Au4SnP10 (R3m), (10-14) surface
functional: an ML model of the study of adsorption in HSE06 (starting from r2SCAN's structures)
E$_{ads}$ of CO (HSE06): -0.54 eV